amorphous Si50B27Se23 oxide / ML-r²SCAN+rVV10 (remark: a learned potential made the glass) / density: 2.67 g/cm³
cubic LaRu2(100)/trigonal tellurium(10-10) / ML-r²SCAN+rVV10 with HSE06 band edges (remark: this method failed a lab check) / electron barrier: 0.40 eV
tetragonal Ba2VTe2O8 in P4bm, Te and V on each other's sites, charge: 0 / ML-r²SCAN+U / energy to exchange two nearby atoms: 2.01 eV
fcc copper(111)/orthorhombic disilicon dinitride oxide (010) / ML-r²SCAN+rVV10 with HSE06 band edges (remark: this method failed a lab check) / electron barrier: 4.29 eV
SrSi2O5 in P-1, (011) surface, from the bulk band edges / ML-DFT-HSE06 / ionization energy: 7.20 eV
Ti12Ga2As2S2N7 in P-6m2 / ML-DFT-r2SCAN / shear modulus: 119 GPa
monoclinic Na2CuPd2O6 in C2/m, 300 K / ML-r²SCAN+U / isotopically pure lattice thermal conductivity: 10.9 W/(m K)
amorphous Si74La15Al11 oxide / ML-DFT-HSE06 (remark: a learned potential made the glass) / estimated gap with tail states: 5.78 eV
junction between In0.125Ga0.875As0.125Sb0.875 and In0.9375Al0.0625As0.9375Sb0.0625 grown on GaSb(110) / ML-HSE06+SOC (remark: this method failed a lab check) / hole barrier from the first layer into the second: 0.53 eV
silver(111) in contact with tin dioxide (110) (rutile type) / ML-r²SCAN+rVV10 with HSE06 band edges / electron barrier: -0.28 eV
monoclinic TlCo3S5 in P2_1/m, S_i, at the defect's most favorable μ limit / ML-r²SCAN+rVV10 with HSE06 band edges (remark: further charges may be stable) / formation energy with Fermi level in mid gap: 1.99 eV
C18H14O2S2 in P-1, temperature: 300 / ML-DFT-r2SCAN / mean lattice thermal conductivity with one isotope of each element at 300 K by the Boltzmann equation in r2SCAN: 1.74 W/(m K)